Estimates for ideal, clean interfaces

ML-r2SCAN+rVV10 gives barium zinc fluoride (010) (Cmc21)/barium magnesium tungstate (100) (Fm-3m) a work of separation W_sep of 0.8 J m⁻². ML-r2SCAN+rVV10 gives thulium(0001) (P63/mmc)/Ti2Se(010) (Pnnm) a work of separation W_sep of 3.1 J m⁻². ML-r2SCAN+rVV10 predicts that niobium(110) (Im-3m)/molybdenum digermanide (101) (Pnma) has a work of separation W_sep of 4 J m⁻². ML-r2SCAN+rVV10 predicts that NbIr(101) (P4/mmm)/KNdTe2(10-14) (R-3m) (remark: this method failed a lab check: work of separation) has a work of separation W_sep of 1.5 J m⁻².